Rough figures, taken from calculations and perturbed at random.

Entry for diffusion of interstitial titanium in polar orthorhombic hafnia (4+ charge state): approximate HSE06 migration energy (E<sub>m</sub>) parallel to [0 0 1] = about 3.07 eV.
The approximate HSE06 barrier to migration along the (0 0 1) plane for B migration by the interstitial mechanism in BeO (P63mc, wurtzite, charge -1) is about 0.49 eV.
Here the migration energy (E<sub>m</sub>) for three-dimensional transport for diffusion of gallium-site zirconium via gallium vacancies in GaN (gallium nitride) (2- charge state) is given by approximate HSE06 as about 2.4 eV.
The table lists the approximate r²SCAN migration energy (E<sub>m</sub>) for three-dimensional transport for diffusion of interstitial fluorine in Ni (nickel) as 0.56 eV.
Within the approximate r²SCAN approximation, the migration energy (E<sub>m</sub>) for three-dimensional transport for diffusion of interstitial helium in Ag (silver) takes the value about 0.2 eV.
The short answer is that the approximate HSE06 barrier to migration along the (1 0 0) plane for diffusion of interstitial aluminum in monoclinic hafnia (3+ charge state) is 2.55 eV.
Evaluating the migration energy (E<sub>m</sub>) parallel to [0 0 1] for diffusion of interstitial beryllium in α-quartz germania (2+ charge state) with approximate r²SCAN gives 0.66 eV.
Going by approximate r²SCAN, the migration energy (E<sub>m</sub>) for three-dimensional transport for diffusion of interstitial nitrogen in cuprite copper(I) oxide (1+ charge state, unpaired electrons: 2) should be 1.11 eV.
Based on approximate HSE06, the migration energy (E<sub>m</sub>) for three-dimensional transport for Na migration by the interstitial mechanism in SrTiO3 (I4/mcm, tetragonal, charge +1) is estimated at about 0.99 eV.
The migration energy (E<sub>m</sub>) parallel to [0 1 0] that approximate HSE06 assigns to diffusion of interstitial copper in β-gallium(III) oxide (2+ charge state, unpaired electrons: 1) is 0.13 eV.
Approximate r²SCAN migration energy (E<sub>m</sub>) parallel to [0 1 0] for P migration by the interstitial mechanism in YF3 (Pnma, orthorhombic, charge -1): 1.22 eV.
Property: migration energy (E<sub>m</sub>) for three-dimensional transport; system: diffusion of zirconium-site chromium via zirconium vacancies in rock salt zirconium nitride (remark: The lowest form has the vacancy as far from the guest as the definition allows, so they may repel, and be kept together only by the definition); approximate r²SCAN value: 3.46 eV.
The approximate HSE06 result for the migration energy (E<sub>m</sub>) for three-dimensional transport of diffusion of interstitial ruthenium in zinc blende boron nitride (2+ charge state) is 3.31 eV.
For the barrier to migration along the (0 0 1) plane for diffusion of titanium-site palladium via titanium vacancies in hcp titanium, the approximate r²SCAN value is 1.0 eV.
The value we adopt for the approximate r²SCAN migration energy (E<sub>m</sub>) for three-dimensional transport of diffusion of interstitial aluminum in bixbyite indium(III) oxide (3+ charge state) is about 1.63 eV.
The value we adopt for the approximate r²SCAN migration energy (E<sub>m</sub>) for three-dimensional transport of Sn migration by the vacancy mechanism in TiN (Fm-3m, rock-salt, on Ti's site, paired with a vacancy of Ti) is about 3.91 eV.
The migration energy (E<sub>m</sub>) parallel to [0 0 1] for diffusion of interstitial lithium in orthorhombic disilicon dinitride oxide (1+ charge state), according to approximate r²SCAN, is about 0.10 eV.
The approximate r²SCAN number for the migration energy (E<sub>m</sub>) for three-dimensional transport of diffusion of interstitial silver in InP (indium phosphide) (1+ charge state) is about 0.58 eV.
